Calculated results with some random noise added

Crystal & Space group & System & Functional & Remark & Result \\
\hline
HfSiO4 & I41/amd & substitutional N on the O sublattice & approximate HSE06 & - & ε(0/-1) − E_V 2.71 eV \\
diamond cubic Si & Fd-3m & nearest-neighbour pair of an interstitial O atom and Te substituting for Si & approximate HSE06 & - & ε(+1/0) − E_V 0.72 eV \\
polar orthorhombic HfO2 & - & In on Hf's site & approximate HSE06 & - & E(0/-1) − E_VBM -0.34 eV \\
β-SiC & - & N occupying one C site in the first coordination shell of the C vacancy & approximate HSE06 & - & location of ε(0/-1) above the valence band edge 2.5 eV \\
wurtzite GaN & - & Fe_Ga-V_Ga pair & approximate HSE06 & - & energy of the 0/-1 transition above the valence band top 1.54 eV \\
β-Ga2O3 & C2/m & missing oxygen atom & approximate HSE06 & - & +2/0 level, VBM-referenced 3.18 eV \\
Hf0.5Zr0.5O2 in hafnia's polar orthorhombic form, with Hf and Zr in alternate (001) planes & - & nearest-neighbor pair of W on the Hf site and a F_O substitution & approximate HSE06 & - & transition level for +2/+1 relative to the VBM 3.01 eV \\
α-quartz SiO2 & - & C on O's site next to a vacancy of O & approximate HSE06 & C_O–v_O(+1) has rearranged away from the named sites; C_O–v_O(0) has rearranged away from the named sites & energy of the +1/0 transition above the valence band top 3.77 eV \\
alpha-Al2O3 & R-3c & gallium in place of one aluminum atom paired with an oxygen interstitial & approximate HSE06 & the host may rearrange around Ga_Al–O_i(+2) & +2/+1 level relative to the VBM -0.02 eV \\
wurtzite AlN & - & Sc on Al's site next to Si on Al's site & approximate HSE06 & - & thermodynamic charge transition level (+1/0) from the valence band 5.05 eV \\
Si2N2O & Cmc21 & F occupying one O site paired with an empty O lattice site at nearest-neighbour distance & approximate HSE06 & - & -1/-2 charge-state transition energy above the VBM 5.91 eV \\
h-BN & - & complex of the C-on-N substitution and one B atom in place of a host N atom at nearest-neighbour separation & approximate HSE06 & - & transition level above valence band (0/-1) 3.04 eV \\
monoclinic ZrO2 & - & Al_Zr-H_i complex & approximate HSE06 & - & position of the +1/0 level above the VBM 0.26 eV \\
bixbyite In2O3 & Ia-3 & zinc in place of one indium atom beside aluminum on the indium site & approximate HSE06 & - & position of the 0/-1 level above the VBM 1.11 eV \\